crystal  space group  functional  bulk modulus K [GPa]
MgNb$_2$O$_4$  P2$_1$, monoclinic  ML-r2SCAN  179